Surrogate-model predictions

orthorhombic SrCaGe(100) deposited on tetragonal Cu₂ZnGeSe₄(101) | ML-r²SCAN+rVV10 | work of separation W_sep 1.74 J m⁻²
cubic Rb₂Te(110) deposited on β-SiB₃(010) | ML-r²SCAN+rVV10 | work of separation W_sep 1.21 J m⁻²
Fd-3m Ti2C(110) on I4/m Nb5Se4(100) | ML-r²SCAN+rVV10 | work of separation W_sep 2.4 J m⁻²
face-centered cubic Rh(110) deposited on defect chalcopyrite ZnAl₂Se₄(100) | ML-r²SCAN+rVV10 (remark: this method failed a lab check: work of separation) | work of separation W_sep 1.96 J m⁻²
hexagonal LaGa₂(101̄2) deposited on P-Ti₃AlC(110) | ML-r²SCAN+rVV10 | work of separation W_sep 2.95 J m⁻²
Fddd TiSi2(010) on F-43m CuCl(111)A | ML-r²SCAN+rVV10 (remark: this method failed a lab check: work of separation) | work of separation W_sep 0.85 J m⁻²
Fm-3m Co2MnSn(100) on P213 CoSi(110) | ML-r²SCAN+rVV10 | work of separation W_sep 4.19 J m⁻²
rhombohedral InF₃(011̄2) deposited on palmierite-type Ba₃V₂O₈(0001) | ML-r²SCAN+rVV10 | work of separation W_sep 0.39 J m⁻²